crystal; symmetry; system; functional; remark; result
W2Sb; I4/mcm; Sb and W on each other's sites, charge: 0; ML-r2SCAN meta-GGA; -; antisite pair formation energy (nearby sites) 2.29 eV
Fe2Ba2Si2B; R-3m, no. 166; -; ML-r2SCAN meta-GGA; -; formation energy -0.25 eV atom⁻¹
KNbO3–NaTaO3 heterointerface, coherently strained to (001)-oriented K0.5Ag0.5TaO3; -; -; an ML model of a dielectric-dependent hybrid + spin-orbit coupling; this method failed a lab check; conduction band offset of NaTaO3 with respect to KNbO3 1.01 eV
WTiCaBa3O9; P6_3mc, no. 186; point defect F_O; ML-r2SCAN with HSE06 band edges; further charges may be stable; ε(0/-) − Ev 4.26 eV
Ca5Ge2P6; Pbam, no. 55; point defect P_Ge; ML-HSE06 hybrid DFT; further charges may be stable; ε(0/-) − Ev 0.67 eV
CdS1−xSex (x = 0.8125)–InxAl1−xAs (x = 0.9375) heterointerface, coherently strained to (110)-oriented Hg0.3125Zn0.6875Se; -; -; ML-HSE06 + spin-orbit coupling; this method failed a lab check; valence band offset of CdS0.1875Se0.8125 with respect to In0.9375Al0.0625As -0.95 eV
monolayer BiOCl supported on graphite; -; -; ML-r2SCAN+rVV10; -; unrelaxed work of separation W_sep 0.25 J m-2
CuPd(110) on CdF2(111) (fluorite structure); -; -; ML-r2SCAN+rVV10; this method failed a lab check; separation work 0.84 J m-2